Learned estimates of DFT results.

- BeAlCrMoO6 (space group Pc): ML-HSE predicted band gap 1.87 eV
- YNi4Pt8 (space group #139), neutral Pt vacancy, Pt-rich: ML-GGA-PBEsol E_f 1.18 eV
- melt-quenched amorphous S0.88Si0.08As0.04: an ML model of a learned potential mass density ρ_m 1.97 g cm⁻³
- bilayer Ni3Mn2Ge2: ML-r2SCAN+rVV10 (remark: this method failed a lab check) separation work 0.438 J/m²
- FrCs3U4Co4Se12 (space group #156): ML-HSE predicted band gap 1.33 eV
- VW2Mo2 (space group #166): ML-r²SCAN predicted band gap 0.00 eV
- BeGaSiP3 (space group #144): ML-r2SCAN+rVV10 conduction-band effective mass 0.44 m_e
- TiZr2Fe9 (space group #160): ML-r²SCAN predicted band gap 0.00 eV
- diamond (100) contacted by TiCu2Al: ML-r2SCAN with HSE06 band edges (remark: this method failed a lab check) electron Schottky barrier 4.10 eV
- SrPO3F·3H2O (space group #2): ML-HSE ε_∞ 2.27
- cubic TaIr3 (111) on an orthorhombic Sr2Sn (001) substrate: ML-r2SCAN+rVV10 with HSE06 band edges (remark: this method failed a lab check) electron Schottky barrier 0.36 eV
- SrAl2O4 (space group #14), Al-site Co, in the growth that favours it most: ML-r2SCAN with HSE06 band edges (remark: further charges may be stable) formation energy ΔE_f with the Fermi level at the center of the bandgap 0.76 eV
- MgCd3Te4 (space group Amm2): ML-r²SCAN conduction-band effective mass 0.133 m_e
- melt-quenched amorphous Zr0.51Mg0.33B0.16O1.59: ML-r2SCAN with HSE06's shift (remark: a learned potential made the glass; this method failed a lab check) predicted Tauc-plot optical bandgap 5.33 eV
- BaSr3Co (space group #12): ML-r²SCAN shear modulus 7.6 GPa
- body-centered cubic Li (110) on a tetragonal Sr4As2O (001) substrate: ML-r2SCAN+rVV10 with HSE06 band edges (remark: this method failed a lab check) electron Schottky barrier -0.02 eV